Estimates for ideal, clean interfaces

{"compound": "orthorhombic V2B3(111) grown on orthorhombic SrCaSi(001)", "method": "ML-predicted r²SCAN+rVV10", "remark": "this method failed a lab check: work of separation", "work of interfacial separation [J/m^2]": 1.92}
{"compound": "hexagonal Ta4AlC3(0001) grown on monoclinic LaNbO4(110)", "method": "ML-predicted r²SCAN+rVV10", "remark": "this method failed a lab check: work of separation", "work of interfacial separation [J/m^2]": 1.1}
{"compound": "L12 NbRh3(110) grown on orthorhombic SiS2(010)", "method": "ML-predicted r²SCAN+rVV10", "remark": "this method failed a lab check: work of separation", "work of interfacial separation [J/m^2]": 1.73}
{"compound": "Ti(0001) on IrSi(011) (MnP structure)", "method": "ML-predicted r²SCAN+rVV10", "remark": "this method has passed no lab check, and failed one on pairs that react", "work of separation (WoS) [J/m^2]": 4.7}